Machine-learning estimates for real and hypothetical materials:

Calculations on BaF5OV (Pbcm) with ML-r²SCAN (remark: without LO-TO splitting) yield a highest phonon wavenumber at q = 0 (without LO–TO splitting) of 1097 1/cm. With ML-r2SCAN+rVV10, we obtain for TlCl (thallium monochloride) (Fm-3m) (remark: without LO-TO splitting) a highest phonon wavenumber at q = 0 (without LO–TO splitting) of 113 1/cm. With ML-r²SCAN, we obtain for CeO7SrTi2 (C2) (remark: without LO-TO splitting) a highest phonon wavenumber at q = 0 (without LO–TO splitting) of 804 1/cm. Calculations on Ba6Se5Te (Cc) with ML-r2SCAN+rVV10 (remark: without LO-TO splitting) yield a highest phonon wavenumber at q = 0 (without LO–TO splitting) of 141 1/cm. Calculations on BaY2O4 (barium yttrium oxide) (P4_122) with ML-r²SCAN (remark: without LO-TO splitting) yield a highest phonon wavenumber at q = 0 (without LO–TO splitting) of 601 1/cm. Calculations on MnO5Ra2Ti (Ima2) with ML-r2SCAN+U (remark: without LO-TO splitting) yield a highest phonon wavenumber at q = 0 (without LO–TO splitting) of 717 1/cm. Calculations on Br2Se2Zn3 (I2_13) with ML-r2SCAN+rVV10 (remark: without LO-TO splitting) yield a highest phonon wavenumber at q = 0 (without LO–TO splitting) of 256 1/cm. With ML-r2SCAN+rVV10, we obtain for BiCu3O4 (P2_1/c) (remark: without LO-TO splitting) a highest phonon wavenumber at q = 0 (without LO–TO splitting) of 613 1/cm. With ML-r²SCAN, we obtain for RbS2AtO8 (C2/m) (remark: without LO-TO splitting) a highest phonon wavenumber at q = 0 (without LO–TO splitting) of 1317 1/cm. Calculations on NiO7V2 (P2_1) with ML-r2SCAN+U (remark: without LO-TO splitting) yield a highest phonon wavenumber at q = 0 (without LO–TO splitting) of 1051 1/cm. Calculations on CdTa2O6 (Immm) with ML-r²SCAN (remark: without LO-TO splitting) yield a highest phonon wavenumber at q = 0 (without LO–TO splitting) of 880 1/cm. With ML-r²SCAN, we obtain for BiFNiO2 (P2_1/m) (remark: without LO-TO splitting) a highest phonon wavenumber at q = 0 (without LO–TO splitting) of 597 1/cm. Calculations on CdBeSe2 (P3m1) with ML-r²SCAN (remark: without LO-TO splitting) yield a highest phonon wavenumber at q = 0 (without LO–TO splitting) of 478 1/cm. Calculations on AlCNb3 (Cmcm) with ML-r²SCAN (remark: without LO-TO splitting) yield a highest phonon wavenumber at q = 0 (without LO–TO splitting) of 659 1/cm. With ML-r²SCAN, we obtain for Rh2Ru4Sn9Y3 (Pmmm) (remark: without LO-TO splitting) a highest phonon wavenumber at q = 0 (without LO–TO splitting) of 252 1/cm. Calculations on AuO8PdV2 (C2/c) with ML-r2SCAN+U (remark: without LO-TO splitting) yield a highest phonon wavenumber at q = 0 (without LO–TO splitting) of 918 1/cm. Calculations on Ca3FeN3 (Cmcm) with ML-r²SCAN (remark: without LO-TO splitting) yield a highest phonon wavenumber at q = 0 (without LO–TO splitting) of 734 1/cm. With ML-r2SCANh, we obtain for ordered MgGeSb1.5P0.5 (C2) (remark: without LO-TO splitting) a highest phonon wavenumber at q = 0 (without LO–TO splitting) of 353 1/cm. With ML-r2SCAN+rVV10, we obtain for NaNO2·H2O (P21/c) (remark: without LO-TO splitting) a highest phonon wavenumber at q = 0 (without LO–TO splitting) of 3522 1/cm. Calculations on AlF4H4Nb (P4_2/mbc) with ML-r2SCAN+rVV10 (remark: without LO-TO splitting) yield a highest phonon wavenumber at q = 0 (without LO–TO splitting) of 2229 1/cm. Calculations on ordered Na2.75K0.25AlF6 (R3) with ML-r²SCAN (remark: without LO-TO splitting) yield a highest phonon wavenumber at q = 0 (without LO–TO splitting) of 643 1/cm. Calculations on GeO6Ta2 (P4_2/mnm) with ML-r2SCAN+U (remark: without LO-TO splitting) yield a highest phonon wavenumber at q = 0 (without LO–TO splitting) of 877 1/cm. With ML-r²SCAN, we obtain for F64Ge7PdPt7Zr (C2) (remark: without LO-TO splitting) a highest phonon wavenumber at q = 0 (without LO–TO splitting) of 753 1/cm. Calculations on PbTiSnO6 (P42nm) with ML-r²SCAN (remark: without LO-TO splitting) yield a highest phonon wavenumber at q = 0 (without LO–TO splitting) of 747 1/cm. Calculations on RbUO2(NO3)3 (rubidium uranyl trinitrate) (C2/c) with ML-r²SCAN (remark: without LO-TO splitting) yield a highest phonon wavenumber at q = 0 (without LO–TO splitting) of 1574 1/cm. Calculations on BiCoO5P (P2_1/c) with ML-r2SCAN+U (remark: without LO-TO splitting) yield a highest phonon wavenumber at q = 0 (without LO–TO splitting) of 1087 1/cm. With ML-r2SCAN+rVV10, we obtain for BeZrI6 (Cm) (remark: without LO-TO splitting) a highest phonon wavenumber at q = 0 (without LO–TO splitting) of 465 1/cm. With ML-r2SCAN+rVV10, we obtain for Cs2Ba2SrO4 (C2/m) (remark: without LO-TO splitting) a highest phonon wavenumber at q = 0 (without LO–TO splitting) of 428 1/cm. Calculations on Pr2Ti4O11 (C2/c) with ML-r²SCAN (remark: without LO-TO splitting) yield a highest phonon wavenumber at q = 0 (without LO–TO splitting) of 824 1/cm. With ML-r2SCAN+rVV10, we obtain for ordered CsGe2Se1.5S4.5 (P1) (remark: without LO-TO splitting) a highest phonon wavenumber at q = 0 (without LO–TO splitting) of 460 1/cm. With ML-HSE06, we obtain for Na2TeO3 (C2/m) (remark: without LO-TO splitting) a highest phonon wavenumber at q = 0 (without LO–TO splitting) of 732 1/cm. Calculations on Ba2NdO6Ta (C2/m) with ML-r²SCAN (remark: without LO-TO splitting) yield a highest phonon wavenumber at q = 0 (without LO–TO splitting) of 805 1/cm.